Sc8O7 (P2/c), Sc and O on each other's sites, charge: 0
functional: ML-r2SCAN meta-GGA
energy to exchange two nearby atoms: 6.30 eV

Al3InGa3BP8 (P1), B and Ga on each other's sites, charge: 0
functional: ML-r2SCAN meta-GGA
energy to exchange two nearby atoms: 0.71 eV

In$_{2}$SnBi intermetallic (Pmmn, No. 59), Bi–Sn antisite pair, charge: 0
functional: ML-r²SCAN+rVV10
energy to exchange two nearby atoms: 0.05 eV

Y3NiAlS7 (P63), Y and Ni on each other's sites, charge: 0
functional: ML-r2SCAN meta-GGA
energy to exchange two nearby atoms: 2.13 eV

Mg$_{5}$Se$_{4}$ (magnesium selenide) (P2$_{1}$/c, No. 14), Mg–Se antisite pair, charge: 0
functional: ML-r2SCAN meta-GGA
energy to exchange two nearby atoms: 4.30 eV

Mg$_{3}$MnO$_{4}$ (magnesium manganese oxide) (I4/mmm, No. 139), Mn–Mg antisite pair, charge: 0
functional: ML-r²SCAN+U
energy to exchange two nearby atoms: 0.54 eV

ScTe2 (C2/m), Te and Sc on each other's sites, charge: 0
functional: ML-r2SCAN meta-GGA
energy to exchange two nearby atoms: 3.48 eV

LaZnSb (lanthanum zinc antimonide) (P6$_{3}$/mmc, No. 194), Zn–Sb antisite pair, charge: 0
functional: ML-r²SCAN+rVV10
energy to exchange two nearby atoms: 1.96 eV

Sc$_{6}$U$_{3}$Al$_{13}$Fe$_{2}$ intermetallic (I4mm, No. 107), Sc–Al antisite pair, charge: 0
functional: ML-r2SCAN meta-GGA
energy to exchange two nearby atoms: 0.88 eV

Ba6Sr3MgPt3 (Pnma), Mg and Pt on each other's sites, charge: 0
functional: ML-r2SCAN meta-GGA
energy to exchange two nearby atoms: 0.95 eV

WAl$_{5}$ intermetallic (P6$_{3}$22, No. 182), Al–W antisite pair, charge: 0
functional: ML-r2SCAN meta-GGA
energy to exchange two nearby atoms: 2.42 eV

CaSnF6 (Fm-3m), F and Ca on each other's sites, charge: 0
functional: ML-r2SCAN meta-GGA
energy to exchange two nearby atoms: 6.52 eV

Zr$_{2}$MoGa intermetallic (I4, No. 79), Ga–Mo antisite pair, charge: 0
functional: ML-r2SCAN meta-GGA
energy to exchange two nearby atoms: 0.96 eV

ZrPtPb intermetallic (F-43m, No. 216), Pb–Pt antisite pair, charge: 0
functional: ML-r2SCAN meta-GGA
energy to exchange two nearby atoms: 4.39 eV

Ba$_{2}$OSi$_{3}$Hg$_{4}$ (P-4m2, No. 115), O–Si antisite pair, charge: 0
functional: ML-r2SCAN meta-GGA
energy to exchange two nearby atoms: 2.15 eV

SnCu (P63/mmc), Cu and Sn on each other's sites, charge: 0
functional: ML-r2SCAN meta-GGA
energy to exchange two nearby atoms: 1.80 eV